Surrogate-model predictions

Formula, Method, Remark, Result
TiAl3(112) covered by TiRe(110), ML-r2SCAN+rVV10, -, interface separation energy 4.76 J/m²
Cu2ZnSnSe4(100) covered by MgPd(100), ML-r2SCAN+rVV10, this method failed a lab check: work of separation, interface separation energy 1.7 J/m²
CoGa3(111) covered by YCu5(0001), ML-r2SCAN+rVV10, -, interface separation energy 2.75 J/m²
LaRu2(100) covered by SrHg(110), ML-r2SCAN+rVV10, -, interface separation energy 1.89 J/m²
Bi2Te3(0001) covered by PdCu3(100), ML-r2SCAN+rVV10, this method failed a lab check: work of separation, interface separation energy 1.29 J/m²
Ti2InN(0001) covered by Co2FeAl(111), ML-r2SCAN+rVV10, -, interface separation energy 4.87 J/m²
LaPd3(110) covered by Ru2Si(010), ML-r2SCAN+rVV10, -, interface separation energy 3.49 J/m²
interface between Li(110) and YB-terminated YB2(11−21), ML-r2SCAN+rVV10, "this method has passed no lab check, and failed one on pairs that react", work of interfacial separation per unit area 1.76 J/m²
GeS(100) covered by SrSe(100), ML-r2SCAN+rVV10, -, interface separation energy 0.46 J/m²
Ibam Ba2ZnAs2(010) on P63/mmc Zr2N2S(0001), ML-r2SCAN+rVV10, -, interface separation energy 0.9 J/m²
Rb2PbCl6(110) covered by YH2(110), ML-r2SCAN+rVV10, this method failed a lab check: work of separation, interface separation energy 3.02 J/m²
Ag2GeO3(010) covered by MgSb2O6(101), ML-r2SCAN+rVV10, -, interface separation energy 1.56 J/m²
HfSi(001) covered by Mo(111), ML-r2SCAN+rVV10, -, interface separation energy 3.58 J/m²
Fm-3m NbN(100) on Fm-3m NaH(100), ML-r2SCAN+rVV10, this method failed a lab check: work of separation, interface separation energy 0.73 J/m²
Tm(0001) covered by YMg(111), ML-r2SCAN+rVV10, -, interface separation energy 2.11 J/m²
WC(10-10) covered by SrRuO3(010), ML-r2SCAN+rVV10, -, interface separation energy 2.86 J/m²
BeTe(110) covered by Mg3Sb2(0001), ML-r2SCAN+rVV10, -, interface separation energy 0.47 J/m²
P63/mmc Tc(10-11) on Pm-3m CsPbF3(110), ML-r2SCAN+rVV10, this method failed a lab check: work of separation, interface separation energy 0.98 J/m²
cubic La(100) covered by Nb3Ge(111), ML-r2SCAN+rVV10, -, interface separation energy 2.77 J/m²
Pm-3m NbRh3(111) on Fm-3m ZrB12(111), ML-r2SCAN+rVV10, -, interface separation energy 5.86 J/m²
InSb(110) covered by LuIr2(111), ML-r2SCAN+rVV10, this method failed a lab check: work of separation, interface separation energy 2.12 J/m²
PtGe(001) covered by Y2BiO2(001), ML-r2SCAN+rVV10, -, interface separation energy 2.8 J/m²
MnPd(001) covered by Sr2Ru3O10(10-1), ML-r2SCAN+rVV10, -, interface separation energy 4.49 J/m²
MgAl2Se4(0001) covered by CaMg2As2(0001), ML-r2SCAN+rVV10, -, interface separation energy 0.27 J/m²
Cr2AlC(10-10) covered by FeAl6(100), ML-r2SCAN+rVV10, -, interface separation energy 2.13 J/m²
NbSb2(20-1) covered by Ag(111), ML-r2SCAN+rVV10, -, interface separation energy 1.61 J/m²
IrP3(100) covered by Ag(100), ML-r2SCAN+rVV10, this method failed a lab check: work of separation, interface separation energy 1.67 J/m²
Mo2B(001) covered by Sr2Ru3O10(10-1), ML-r2SCAN+rVV10, -, interface separation energy 5.41 J/m²
Cu(111) on CaMoO4(112) (scheelite structure), ML-r2SCAN+rVV10, this method failed a lab check: a work of adhesion's change between two substrates, work of interfacial separation per unit area 0.7 J/m²
Cs(111) covered by YZn(111), ML-r2SCAN+rVV10, -, interface separation energy 0.77 J/m²
ZnSnSb2(100) covered by TiC(100), ML-r2SCAN+rVV10, this method failed a lab check: work of separation, interface separation energy 0.99 J/m²
interface between Rh(111) and Ta2O5(100), ML-r2SCAN+rVV10, this method failed a lab check: a work of adhesion's change between two substrates, work of interfacial separation per unit area 1.25 J/m²